Estimated by a model fitted to DFT

| formula | method | work of separation [J m-2] |
|---|---|---|
| ZnO(112̄0) (P6₃mc) grown on KGa₃(112) (I4̄m2) | ML-estimated r²SCAN+rVV10 | 0.97 |
| P-6m2 MoP(0001) on P6422 TaSi2(0001) | ML-estimated r²SCAN+rVV10 | 5.19 |
| Im-3m W(100) on I4/mcm W5Si3(100) | ML-estimated r²SCAN+rVV10 | 3.85 |
| Fm-3m Cu(100) on Pm-3m LaCd(100) | ML-estimated r²SCAN+rVV10 | 2.48 |